These calculated values have been blurred a little, so none is exact

Compound  System  Theory  Remark  Result
GaAs  -1 state of interstitial Br atoms, zinc-blende  approximate HSE06  -  migration barrier (in all three dimensions) 1.36 eV
wurtzite BeO  +1 state of O-site F with an adjacent O vacancy  approximate HSE06  At the highest saddle the closed shell isn't the lowest electronic state  migration barrier (within the (0 0 1) plane) 5.22 eV